Machine-learning estimates for materials that may not exist (not simulated directly):

[ML-r2SCAN meta-GGA] Mg16Te4Se3O9 [P4/mmm]: bulk modulus = 87 GPa
[ML-r2SCAN meta-GGA] ScHf6N9 [P-31m]: bulk modulus = 192 GPa
[ML-r2SCAN meta-GGA] Cs3BiO3 [I-43m]: static dielectric constant ε_0 = 8
[ML-HSE06 + SOC] AlAs0.0625Sb0.9375/In0.5Al0.5As, (001) orientation, at the in-plane lattice constant of GaSb (remark: this method failed a lab check): conduction band discontinuity ΔE_c (positive if higher in In0.5Al0.5As) = -0.8 eV
[ML-r2SCAN meta-GGA] W3Mn [Pm-3n]: shear modulus G = 134 GPa
[ML-r2SCAN+rVV10 with HSE06 band edges] R-3m Ca2PI(10-14) on Pnma SrH2(001): valence band discontinuity ΔE_v (positive if higher in Ca2PI) = 1.5 eV
[ML-DFT-LDA] YNb7 [I4/mmm], (100) face: WF = 4.3 eV
[ML-r2SCAN+rVV10] amorphous B56Al39Ge5 oxide (remark: a learned potential made the glass): mass density ρ_m = 2.5 g/cm³
[ML-r2SCAN+U] Zn3MnFe8O16 [R3m]: estimated E_gap = 1.2 eV
[ML-r2SCAN meta-GGA] MnIr3 [P63/mmc]: free-carrier plasma frequency = 3.8 eV
[ML-HSE06 hybrid DFT] C28H37N3O9 [P1]: optical dielectric constant = 2.6
[ML-r2SCAN+rVV10] Y2TiSnO6 [R-3]: effective hole mass = 1.2 m_0
[an ML model of the study of a defect (r2SCAN+rVV10, against HSE06's band edges)] Zn(N3)2 [P21/c], point defect S_N (remark: further charges may be stable): defect formation energy (DFE) with E_F at the center of the band gap, under defect-favoring growth conditions = 2.3 eV
[ML-HSE06 + SOC] In0.8125Al0.0625Ga0.125As/Al0.375Ga0.625As0.375Sb0.625, (001) orientation, at the in-plane lattice constant of In0.5Al0.5As (remark: this method failed a lab check): conduction band discontinuity ΔE_c (positive if higher in Al0.375Ga0.625As0.375Sb0.625) = 1.0 eV
[ML-r2SCAN meta-GGA] CsF3 [I4/mcm]: effective hole mass = 8 m_0
[ML-r2SCAN+U+rVV10] K3NaPtCl6 [C2/m]: CBM effective mass = 1.9 m_0
[ML-r2SCAN+U] NaGa2Cr2Se4 [P-3m1]: estimated E_gap = 0.0 eV
[ML-r2SCAN+rVV10] amorphous silicon boron aluminum oxynitride (B/(Si+B+Al) = 0.29, Al/(Si+B+Al) = 0.07, N/(N+O) = 0.28) (remark: a learned potential made the glass): formation energy = -2.3 eV per atom
[ML-r2SCAN meta-GGA] Ca8H2As4O [I4/mmm]: heat of formation = -1.5 eV per atom
[ML-r2SCAN+rVV10] hexagonal MoS2(0001)/Bi2O2S(110) interface (remark: this method failed a lab check): W_sep = 0.3 J m-2
[ML-r2SCAN+rVV10 with HSE06 band edges] Be3SSe2 [Cc], point defect Se_i, in the growth environment that most promotes this defect (remark: further charges may be stable): formation energy with the Fermi level at midgap = 4.1 eV
[ML-r2SCAN+rVV10] AgMg(110)/WSi2(101) interface (remark: this method failed a lab check): W_sep = 2.3 J m-2
[ML-HSE06 + SOC] In0.0625Al0.8125Ga0.125P/In0.1875Al0.25Ga0.5625As0.4375P0.5625, (001) orientation, at the in-plane lattice constant of GaAs (remark: this method failed a lab check): valence band discontinuity ΔE_v (positive if higher in In0.0625Al0.8125Ga0.125P) = -0.4 eV
[ML-r2SCAN meta-GGA] Ir3Al [Pmmn], Al and Ir on each other's sites, charge: 0: defect formation energy E_form of a closely spaced antisite pair = 0.9 eV
[ML-r2SCAN+rVV10] amorphous In0.54Zn0.31Si0.09Ga0.06O1.39 (remark: a learned potential made the glass): mass density ρ_m = 6.1 g/cm³
[ML-r2SCAN meta-GGA] amorphous Ta0.68Al0.14H0.18 (density 2.222 g/cm³) (remark: a learned potential made the glass): zero-frequency dielectric constant = 17
[ML-r2SCAN meta-GGA] HgZnGe2P4 [I-4]: optical dielectric constant = 12
[ML-r2SCAN meta-GGA] amorphous Zn0.15Si0.38Te0.47 (remark: a learned potential made the glass): zero-frequency dielectric constant = 13
[ML-r2SCAN+rVV10] Ti2CCl2/ML MoSSe (Se side down) contact: unrelaxed work of separation W_sep = 0.3 J m-2
[ML-r2SCAN meta-GGA] Zn dissolved in Co (hcp) at 450 K: GB segregation free energy = -0.1 eV
[ML-r2SCAN meta-GGA] Ti3Mn3Nb2FeMo3 [P63/mmc], (10-10) face: WF = 4.0 eV
[ML-r2SCAN meta-GGA] LuScPdAl3N3Bi [R3]: shear modulus G = 62 GPa